Estimates for ideal, clean interfaces

Within ML-r2SCAN+rVV10, Pnma NiGe(001) on Cmcm YSi(001) is found to have a work per unit area to separate the interface into two free surfaces of 2.23 J/m².
Within ML-r2SCAN+rVV10, the bct In(110)/cuprite Cu2O(110) interface (remark: this method failed a lab check: work of separation) is found to have a work per unit area to separate the interface into two free surfaces of 1.62 J/m².